Approximate values from a learned model for materials that may not exist (not calculations)

[ML-r2SCAN] intermetallic Sr₄RhAl (space group C2/c): interband imaginary permittivity ε″ at 0.75 eV = 39.6
[ML-r2SCAN] intermetallic BaSrPt₂Hf₂ (space group P3̄m1): density of electronic states at εF = 0.80 per eV per atom
[ML-r2SCAN + SOC] LiMg2SiP3 (space group P2): spin splitting ΔEVB = 0.02 meV
[ML-r2SCAN] strontium calcium titanium antimonide SrCaTi₂Sb₂ (space group P3̄m1): localized surface plasmon resonance quality factor −ε1/ε2 at 633 nm = 0.03
[ML-r2SCAN+rVV10] F-43m GaN(110) on Fm-3m Rb2O(110), fit 2: interface dipole = 3.34 eV
[ML-r2SCAN] ScZnSb2 (space group Cm): spectral position of the reflectivity minimum = 498 nm
[ML-r2SCAN] Ca2Ag7O11 (space group C2/m), (11-1) surface, from the bulk band edges: E_vac − E_CBM = 5.23 eV
[ML-HSE06] LaGa₂Ge₂₇N₃₃ (space group Imm2), Sn atom occupying a Ga lattice site (SnGa) (remark: further charges may be stable): (+/0) thermodynamic transition level below the conduction band edge = 0.87 eV
[ML-r2SCAN + SOC] Rb₂SmNbSBr₈ (space group I4mm): coefficient α of the SOC-induced valence-band spin splitting = 0.0854 eV Å
[ML-r2SCAN] Ra4Cr4Sn (space group I4/mmm): energy width ΔE of the hyperbolic window = 0.000 eV
[ML-r2SCAN] Ag5Te4 (space group I4/m): energy width ΔE of the hyperbolic window = 0.000 eV
[ML-r2SCAN] intermetallic Sc₂Rh₃Sn₂ (space group R3m): interband imaginary permittivity ε″ at 3 eV = 12.7
[ML-r2SCAN] cesium lithium aluminum arsenide Cs₂LiAlAs₂ (space group Cmce): mean atomic volume = 29.1 Å3/atom
[ML-DD-r2SCANH with spin-orbit coupling] LiPH₂S₂ (space group C2/m): Eg^dir − Eg (DD-r2SCANH) = 0.065 eV
[ML-r2SCAN] intermetallic Mg₃Zr₂Ti₂ (space group Cmmm): T_vis of a 10 nm film = 16.2 %
[ML-r2SCAN shifted to the HSE06 gap] barium hafnium zirconium nitride Ba₃HfZr₂N₆ (space group C2/m): static refractive index n(0) = 2.92